Neural-network predictions for known or invented materials

amorphous Si58Ti42 oxynitride with 37% N / ML-r2SCAN (remark: a learned potential made the glass) / predicted E_g including tail states 1.93 eV
In₂Pd₈S [P4/m], (3 1 0) slab / ML-r2SCAN+rVV10 / E_surf 1.58 J/m2
Ag₃As₃O₁₂Zr₂ [Pbcn] / ML-HSE06 / clamped-ion dielectric permittivity ε(∞) 3.69
Al₂MgO₆Si [R3̄], temperature: 300 / ML-r2SCAN / mean κ_lat at 300 K with no phonon–isotope scattering (r2SCAN phonon BTE) 22.7 W/(m·K)
KSc₃Sn₃ [Pmmn], (1 2 1) slab / ML-RPBE / E_ads of CO (RPBE) -1.28 eV
Sc3Ta2Bi3 [P63/mcm] / ML-r2SCAN+rVV10 / predicted energy gap 0.00 eV
LiBeB [P21/m] / ML-r2SCAN / bulk elastic modulus 58 GPa
B₄CrMg [Pbam] / ML-r2SCAN / ω_p 1.38 eV
InₓGa₁₋ₓAs (x = 0.3125)/HgₓMg₁₋ₓSe (x = 0.125) grown on GaAs(001) / ML-HSE06+SOC (remark: this method failed a lab check) / CBM of the second layer relative to the first layer 0.35 eV
Cu₄W₂Y [Cmmm] / ML-r2SCAN / ω_p 4.68 eV
C₁₆H₁₉BrN₂O [P1̄], (1̄ 1 1) slab / ML-r2SCAN / ionization energy 5.40 eV
Al₂O₅Ru [P2₁/c] / ML-r2SCAN, quasi-harmonic to first order / r²SCAN orientation-averaged coefficient of linear thermal expansion at 300 K 4.8 ppm/K
amorphous Zr93Mo7 oxide / ML-r2SCAN+rVV10 (remark: a learned potential made the glass) / Young's modulus (Y) 134 GPa
a-Al₂O₃ with a crystalline Zr₃WN₄ metal gate, interfacial oxygen 4.5 nm⁻² / ML-r2SCAN (remark: a learned potential made the glass; this method failed a lab check) / effective work function 4.48 eV
GaPd [Pmma], neutral Pd vacancy, Pd-rich / ML-r2SCAN / energy of formation 1.48 eV
Ca₃Cu₂O₅ [Immm], (0 0 1) slab / ML-r2SCAN / adsorption energy E_ads of H at the r2SCAN level -0.56 eV